Machine-learning estimates for real and hypothetical materials (not calculations).

## Sr3Ca3Sb3I2Br (Pbam, #55)
ML-r2SCAN+rVV10 results
estimated minimum vertical band gap in the presence of SOC: 1.33 eV

## LiTlO (Pmmn)
ML-hybrid DFT (HSE06) results
estimated minimum vertical band gap in the presence of SOC: 1.44 eV